Estimated by a model fitted to DFT

tetragonal ZrSiS(001)/orthorhombic Mo2C(101) stack
functional: ML-r2SCAN+rVV10
W_sep: 2.02 J/m^2

kesterite Cu2ZnGeTe4(001)/tetragonal HgI2(001) stack
functional: ML-r2SCAN+rVV10
W_sep: 0.28 J/m^2

I-42d CuGaSe2(110) on P-3m1 Pr2O3(0001)
functional: ML-r2SCAN+rVV10
W_sep: 0.85 J/m^2

cubic ZrRu(110)/X1-La2SiO5(010) stack
functional: ML-r2SCAN+rVV10
remark: this method failed a lab check: work of separation
W_sep: 1.43 J/m^2

orthorhombic TlF3(101)/tetragonal SrWO4(112) stack
functional: ML-r2SCAN+rVV10
W_sep: 1.39 J/m^2

tetragonal PtS(100)/cubic ZrO2(111) stack
functional: ML-r2SCAN+rVV10
W_sep: 1.02 J/m^2

hexagonal LiPd(0001)/face-centered cubic Ni(100) stack
functional: ML-r2SCAN+rVV10
W_sep: 3.52 J/m^2

orthorhombic BaAg2(011)/hexagonal Ti2InN(0001) stack
functional: ML-r2SCAN+rVV10
W_sep: 2.1 J/m^2